Approximate values: calculated results with some random noise added.

The metastable donor ionization energy (+/0) for Si on Sc's site next to a vacancy of Sc in cubic Sc2O3 (Ia-3) (remark: the host may rearrange around Si_Sc–v_Sc(+1)), according to approximate DFT-HSE06, is about 4.22 eV.
Estimated metastable trap depth Ec − Et (0/−) for Al on Zn's site next to interstitial O in InGaZnO4 (P2/m, an ordered alloy) (approximate DFT-HSE06): 1.65 eV.
The metastable donor ionization energy (+/0) that approximate DFT-HSE06 assigns to the oxygen–oxygen complex (ON–ON) in beta-trisilicon tetranitride is 3.07 eV.
The metastable trap depth Ec − Et (2−/3−) obtained with approximate DFT-HSE06 for the fluorine–vacancy complex (FO–VHf) in monoclinic hafnium(IV) oxide is 4.05 eV.
System: the titanium–hydrogen complex (Ti_Hf–H_i) in monoclinic ordered Hf0.5Zr0.5O2 (Pc, No. 7, an ordered alloy); functional: approximate DFT-HSE06; metastable trap depth Ec − Et (0/−): about 1.21 eV.
The approximate DFT-HSE06 data give the metastable trap depth Ec − Et (0/−) for the aluminum–lanthanum complex (AlZr–LaHf) in monoclinic ordered Hf0.5Zr0.5O2 (Pc, No. 7, an ordered alloy) (remark: the host may rearrange around Al_Zr–La_Hf(0)) as about 3.3 eV.
Result for C on O's site next to Zr on Hf's site in HfO2 (Pca21), approximate DFT-HSE06 level, metastable donor ionization energy (+/0): about 3.01 eV.
